Properties predicted by machine learning (not calculations).

ML-r²SCAN with HSE06's shift gives amorphous Ge41Hf38Al21 oxide (remark: a learned potential made the glass; this method failed a lab check) a predicted Tauc gap of 5.08 eV.

ML-r²SCAN with HSE06's shift predicts that amorphous Ti47Zr42La11 oxide (remark: a learned potential made the glass; this method failed a lab check) has a predicted Tauc gap of 4.30 eV.

ML-r²SCAN with HSE06's shift predicts that Ga–Sb–Te glass (17 at.% Ga, 39 at.% Sb and 44 at.% Te) (remark: a learned potential made the glass; this method failed a lab check) has a predicted Tauc gap of 0.52 eV.

ML-r²SCAN with HSE06's shift gives amorphous Nb76La24 oxide (remark: a learned potential made the glass; this method failed a lab check) a predicted Tauc gap of 4.34 eV.